ML-r²SCAN, without spin-orbit coupling, over all directions gives CuMgO2 (P-1) a mean electron effective mass of 3.2 m_e. ML-r²SCAN predicts that Zn2GaHg2PS4 (P-1) has a hole mass of 0.75 m_e. ML-r²SCAN gives Se and H on each other's sites in Lu3O3(OH)Se (R-3m) (charge: 0) an energy to exchange two nearby atoms of 4.14 eV. ML-HSE06 with spin–orbit coupling predicts that the AlSb0.375P0.625/Al0.125Ga0.875As0.75P0.25 heterojunction, (110) orientation, at the in-plane lattice constant of In0.625Ga0.375P (remark: this method failed a lab check) has an electron barrier from the first layer into the second of 0.04 eV. ML-r²SCAN gives Rb3LiPtO4 (C2/c) a mean lattice thermal conductivity with one isotope of each element at 300 K by the Boltzmann equation in r2SCAN of 1.15 W/(m K). ML-r²SCAN predicts that the (Pt_Pd + Pd_Pt) defect complex in Pd2PtSb (Fm-3m) (charge: 0) has an energy to exchange two nearby atoms of 0.33 eV. ML-r²SCAN with hybrid band edges predicts that the Dy0.8Nd0.2O1.5/4H-SiC heterojunction (remark: a learned potential made the glass; this method failed a lab check; 4f levels left out) has an electron barrier of -0.25 eV. ML-r²SCAN+rVV10 predicts that cubic RbF (100) with a cubic ScN (100) overlayer (remark: this method failed a lab check) has a work of separation of 0.48 J/m². ML-r²SCAN+U predicts that Sr10Hg4FeCr5O30 (P-1) has a mean electron effective mass of 6.7 m_e. ML-r²SCAN+rVV10 predicts that bilayer NbS2I2 (remark: this method failed a lab check) has a work of separation of 0.225 J/m². ML-r²SCAN+U gives GaCo3GeO8 (P-1) a bulk modulus of 204 GPa. ML-r²SCAN predicts that a neutral vacant O site in calcium magnesium tungstate (Ca2MgWO6) (I4/m) (O-rich conditions) has a formation energy of 6.28 eV. ML-r²SCAN and r²SCAN+rVV10 gives K2ZnSb(SH)S3 (P-1) a static dielectric constant of 7.7. ML-r²SCAN predicts that amorphous SiO2-SrO-Ta2O5 (27.3 mol% SrO and 9.3 mol% Ta2O5, balance SiO2) (remark: a learned potential made the glass) has a predicted gap with tail states of 4.07 eV. an ML model of a learned potential predicts that amorphous Si0.78Sr0.14Y0.08OxNy (N/(N+O) = 0.14) has a density of 2.94 g/cm³. ML-HSE06 predicts that Hf on Sc's site in Au3ScO6 (P-1) (remark: further charges may be stable) has a transition level above valence band (+1/0) of 1.92 eV. ML-r²SCAN predicts that La2RhGa6 (P-3m1) has a formation energy of -0.66 eV/atom. ML-HSE06 with spin–orbit coupling predicts that the MgS/AlP heterojunction, (001) orientation, at the in-plane lattice constant of GaAs (remark: this method failed a lab check) has an electron barrier from the first layer into the second of -0.67 eV. ML-r²SCAN+rVV10 predicts that a (101)-oriented surface of Ca4YSe5 (I4/m) has a surface energy of 0.84 J/m2. ML-r²SCAN with HSE06 band edges predicts that an Yb-for-Mg substitution in magnesium silicon nitride (MgSiN2) (Pna21) (remark: further charges may be stable) has a transition level above valence band (+1/0) of 2.85 eV. ML-r²SCAN+rVV10 gives a Td-MoTe2 contact to 1L MoSSe (S side down) a unrelaxed work of separation of 0.28 J/m². ML-r²SCAN predicts that BaTh(VO4)2 (P4/m) has a hole mass of 4.1 m_e. ML-r²SCAN predicts that Zn5Cu5Ni5Ru3W2 (Pmmm) has a plasma frequency of 3.27 eV. ML-r²SCAN gives amorphous Zn83Si13W4 oxide (remark: a learned potential made the glass) a static dielectric constant of 11.7. ML-r²SCAN gives a dilute Pt impurity in fcc copper a heat of solution from its element of -0.59 eV. ML-HSE06 predicts that LiCu2RhCl8 (P-1) has a predicted band gap of 2.08 eV. ML-r²SCAN+rVV10 gives tetragonal ZnGeAs2 (100) with a tetragonal InGaAs2 (100) [zincblende (110)] overlayer, fit 2 (remark: this method failed a lab check) a work of separation of 0.96 J/m². ML-r²SCAN gives Cu2TiO3 (Imm2) a hole mass of 3.3 m_e. ML-r²SCAN+rVV10 gives Ba3PN (Pm-3m) a shear modulus of 29.0 GPa. ML-r²SCAN+rVV10 with HSE06 band edges predicts that a trigonal AgScSe2 (0001)/hexagonal MoTe2 (0001) stack has a valence offset (film less substrate) of 0.92 eV. ML-HSE06 gives Mo on the Zn site in wurtzite-derived Zn3MoN4 (remark: further charges may be stable) a transition level above valence band (+1/0) of 2.57 eV. ML-r²SCAN gives a neutral C vacancy in Mg2RhC (P63/mmc) (C-rich) a formation energy of 1.08 eV.